Rough figures, taken from calculations and perturbed at random.

We report the approximate hybrid DFT (HSE06) migration energy (E_m) for three-dimensional transport for interstitial Ni (Ni(i)) diffusion in zinc-blende InP (net charge 0) as 0.72 eV.
What does approximate hybrid DFT (HSE06) give for the migration energy (E_m) for three-dimensional transport of interstitial W (W(i)) diffusion in 3C-SiC (singly positive, unpaired electrons: 1)? about 1.8 eV.
Estimated migration energy (E_m) for three-dimensional transport for interstitial As (As(i)) diffusion in zinc-blende ZnS (singly positive) (approximate DFT (r2SCAN)): about 0.93 eV.
In approximate DFT (r2SCAN), the migration energy (E_m) for three-dimensional transport associated with interstitial Zn (Zn(i)) diffusion in zinc-blende AlAs (doubly positive) is 0.88 eV.
For reference, the approximate DFT (r2SCAN) migration barrier height along [0 0 1] for Zn migration by the interstitial mechanism in Si3N4 (P63/m, β-phase, charge +2) (remark: The lowest form's or the saddle's largest moves, in the smaller cell and then in HSE06, add up to over 0.8 Å, so HSE06's value is less sure) is 0.02 eV.
We report the approximate DFT (r2SCAN) migration energy (E_m) for three-dimensional transport for interstitial Sb (Sb(i)) diffusion in wurtzite BeO (triply positive) (remark: In r2SCAN a form with the displaced host atom further from the guest, or the host further rearranged, lies up to 0.1 eV below the lowest compact form) as about 1.9 eV.
The approximate DFT (r2SCAN) value of the migration energy (E_m) for three-dimensional transport for interstitial Pd (Pd(i)) diffusion in zinc-blende AlAs (net charge 0) (remark: The lowest form's or the saddle's largest moves, in the smaller cell and then in HSE06, add up to over 0.8 Å, so HSE06's value is less sure) is about 0.42 eV.
If you need the E_mig within the (0 0 1) plane for interstitial Ar (Ar(i)) diffusion in hexagonal La2O3 (net charge 0), approximate hybrid DFT (HSE06) gives 0.47 eV.
The approximate hybrid DFT (HSE06) functional places the migration barrier height along [0 0 1] for interstitial P (P(i)) diffusion in orthorhombic Si2N2O (singly negative) at 1.6 eV.
In approximate DFT (r2SCAN), the migration energy (E_m) for three-dimensional transport associated with interstitial La (La(i)) diffusion in 3C-SiC (triply positive) is about 3.63 eV.
We report the approximate DFT (r2SCAN) migration barrier height along [1 0 0] for the Si–vacancy pair moving on the Ti sublattice in anatase TiO2 (net charge -4) as 2.1 eV.
For reference, the approximate hybrid DFT (HSE06) migration energy (E_m) for three-dimensional transport for interstitial Cl (Cl(i)) diffusion in bixbyite Y2O3 (singly positive) is about 1.1 eV.
Density functional theory with approximate DFT (r2SCAN) puts the migration energy (E_m) for three-dimensional transport for Cr migration by the interstitial mechanism in LaAlO3 (R-3c, rhombohedral, charge +2, unpaired electrons: 4) at 1.5 eV.
This section concerns interstitial La (La(i)) diffusion in rhombohedral TaLiO3 (triply positive), whose E_mig within the (0 0 1) plane in approximate hybrid DFT (HSE06) is about 4.96 eV.
Entry for interstitial Mn (Mn(i)) diffusion in β-Ga2O3 (doubly positive, unpaired electrons: 5): approximate DFT (r2SCAN) migration barrier height along [0 1 0] = about 0.61 eV.
System: Au migration by the interstitial mechanism in BAs (F-43m, zinc-blende, charge -1); functional: approximate hybrid DFT (HSE06); E_mig within the (1 1 -1) plane: 1.50 eV.
The approximate DFT (r2SCAN) functional places the migration energy (E_m) for three-dimensional transport for interstitial Si (Si(i)) diffusion in zinc-blende BN (doubly positive) at about 4.82 eV.
